Estimated by a model fitted to DFT

| Formula | Theory | Remark | Work of separation [J m-2] |
|---|---|---|---|
| Sb(0001) [R-3m] on top of Ba4As2O(110) [I4/mmm] | estimated r2SCAN+rVV10 | this method failed a lab check: work of separation | 0.38 |